| Compound | Space group | System | Method | Result |
|---|---|---|---|---|
| Fe₄GaNiTa₂ | P4/nmm, tetragonal | - | ML-DFT (r2SCAN) | reflectivity (650 nm) 53.8 % |
| CsCuO (100) (Cmcm)/CuAlTe₂ (110) (I-42d) interface | - | - | ML-r2SCAN+rVV10 | dipole potential step across the interface -1.92 eV |
| Au₂F₈Sr | Cm, monoclinic | - | ML-DFT (r2SCAN) | electron effective mass me* along the c direction 3.9 mₑ |
| In₀.₂₅Ga₀.₇₅Sb/AlSb heterojunction grown on In₀.₂₅Al₀.₀₆₂₅Ga₀.₆₈₇₅As(110) | - | - | ML-HSE06 with spin–orbit coupling | estimated band gap of AlSb 0.76 eV |
| CuH₆Th | R-3m, rhombohedral | - | ML-r2SCAN shifted to the HSE06 gap | no(589 nm) 3.09 |
| IO₅Pb₂ | C2, monoclinic | - | ML-r2SCAN shifted to the HSE06 gap | long-wavelength refractive index 2.20 |
| Co₅Ga₄Sr₂ | Fmmm, orthorhombic | - | ML-DFT (r2SCAN) | real dielectric function ε1(633 nm) -2.0 |
| Hf2Rh3Si4 | Cmce | - | ML-DFT (r2SCAN) | interband part of Im ε(ω) at a photon energy of 1.5 eV 23.4 |
| TaB₂ (10-11) (P6/mmm)/Ac (110) (Fm-3m) interface | - | - | ML-r2SCAN+rVV10 | work function difference (TaB₂ minus Ac) 1.74 eV |
| Cs₂S (caesium sulfide) | Fm-3m, cubic | (110) face | ML-r2SCAN+rVV10 | estimated band gap at the surface 1.96 eV |
| LaPdZn₁₁ | C2/m, monoclinic | - | ML-DFT (r2SCAN) | reflectivity at the dip 63.1 % |
| AlCaCo₆Ga₂Hf₂Si₆ | Cmmm, orthorhombic | - | ML-DFT (r2SCAN) | universal anisotropy index A^U 0.217 |
| CaPZr | P4/nmm, tetragonal | - | ML-r2SCAN+rVV10 | luminous transmittance of a 10 nm thick film 42.7 % |
| HfAu4N5 | P4/mmm | - | ML-DFT (r2SCAN) | lowest volume plasmon energy Ep 9.7 eV |
| IrVZn₄ | Pmma, orthorhombic | - | ML-DFT (r2SCAN) | CIELAB lightness L* 77.8 |
| Cu₂Sc₂Zn | Immm, orthorhombic | - | ML-DFT (r2SCAN) | maximum plasma frequency 4.93 eV |
| P63/mmc Nb2GaC(0001) on P63/mmc Ti2GaN(0001) | - | - | ML-r2SCAN+rVV10 | work function difference (Nb₂GaC minus Ti₂GaN) -0.09 eV |
| Cu₃Hf₈ | C2/m, monoclinic | - | ML-DFT (r2SCAN) | absorptance averaged over the solar spectrum in the opaque limit 40.3 % |
| LaLiSeSrTe₂ | Cmcm, orthorhombic | - | ML-r2SCAN with spin–orbit coupling | energy separation of the spin-split valence bands 0.00 meV |
| PuMn2Si2 | I4/mmm | - | ML-DFT (r2SCAN) | real dielectric function ε1(633 nm) 4.7 |
| Ru₂Zr | R-3m, rhombohedral | - | ML-DFT (r2SCAN) | interband part of Im ε(ω) at a photon energy of 1.5 eV 52.1 |
| Mo (110) (Im-3m)/Ti₂GaC (0001) (P6₃/mmc) interface | - | - | ML-r2SCAN+rVV10 | work function difference (Mo minus Ti₂GaC) -0.09 eV |
| Er₂O₉S₃ | P-1, triclinic | at 300 K | ML-DFT (r2SCAN) | lattice thermal conductivity κl in the c direction 1.82 W m⁻¹ K⁻¹ |
| polar orthorhombic hafnia-structured ZrO₂ (100)–Mo (110) interface | - | - | ML-r2SCAN+rVV10 | interfacial separation 1.47 Å |